ML-r²SCAN predicts that Pt₃SiP [C2/m, no. 12] has a free-carrier plasma frequency of 3.80 eV.
ML-r²SCAN gives TiAl₃Pt₉Au₃ [P4/mmm, no. 123] a free-carrier plasma frequency of 3.95 eV.
ML-r²SCAN predicts that Yb₂MgGe₇PdPt [Cmc2₁, no. 36] has a free-carrier plasma frequency of 3.05 eV.
ML-r²SCAN gives Sr₄Pd₃Bi [I-43m, no. 217] a free-carrier plasma frequency of 2.21 eV.
ML-r²SCAN predicts that Ca₂Ag₂Pb [P4/mbm, no. 127] has a free-carrier plasma frequency of 4.75 eV.
ML-r2SCAN, from the Fermi surface predicts that Ge₂AlS [P6₃/mmc, no. 194] has a mean intraband plasma frequency of 2.71 eV.
ML-r²SCAN predicts that Zr₈Pd₃Au [P4/mmm, no. 123] has a free-carrier plasma frequency of 3.79 eV.
ML-r²SCAN gives Ti₄Zn₄CrW₇ [P4/mmm, no. 123] a free-carrier plasma frequency of 3.27 eV.